Machine-learning estimates for possibly hypothetical materials:

| compound | symmetry | system | theory | remark | result |
|---|---|---|---|---|---|
| technetium in gold at 450 K | - | - | ML-r2SCAN | - | Gibbs energy of GB segregation -0.11 eV |
| TiCoNiCu | #47 | V_Co^0 center, Co-rich chemical potentials | ML-r2SCAN | - | E_form 1.70 eV |
| V2B3 on a GaAs(001) substrate | - | - | ML-r2SCAN | - | interfacial energy 2.02 J m⁻² |
| Gd2O2BrCl | #99 | - | ML-DD-RSH-CAM with spin-orbit coupling | - | predicted band gap 6.70 eV |
| monolayer SnS2 on Pt(111) | - | - | ML-r²SCAN+rVV10 | - | unrelaxed work of separation W_sep 1.68 J m⁻² |
| GaAs(110) covered by CoB(210), coincidence cell 2 | - | - | ML-r²SCAN+rVV10 | this method failed a lab check | work of separation W_sep 1.62 J m⁻² |
| Ti4ZnCdIr4S16 | #115 | - | ML-r2SCAN | - | shear modulus G 37.2 GPa |
| Mn | Im-3m | dilute Ga solute | ML-r2SCAN | - | solution energy relative to the elemental solute -0.60 eV |